# Output of a DFT surrogate for possibly hypothetical materials

crystal	space group	method	result
Zr4NiP	Fmmm	ML-r²SCAN	phonon zero-point energy EZP 31.8 meV atom⁻¹
UAg2Sn2Ge3S12	C2	ML-r2SCAN+rVV10	total magnetic moment per atom 0.002 μB per atom